Task: estimate the ML-HSE result for LaReO7C (Pca21, No. 29).
Answer: predicted band gap 4.98 eV

Task: estimate the ML-HSE result for VCu3Rb2F12 (C2/m, No. 12).
Answer: predicted band gap 2.98 eV

Q: What does ML-HSE give for C14H13NO7 (P21, No. 4)?
A: The predicted band gap is 3.57 eV.

Q: What does ML-HSE give for Ba2ThMoO12AsV (I41md, No. 109)?
A: The predicted band gap is 4.88 eV.